Machine-learning estimates for real and hypothetical materials:

Compound; Symmetry; Case; Method; Result
InTe3; Cmcm; Va_In migration, path: the easiest; ML-r²SCAN+rVV10 on a learned potential's paths; migration energy barrier 0.9 eV
FeIn2RhO6; R3; -; ML-HSE06; predicted bandgap energy 2.8 eV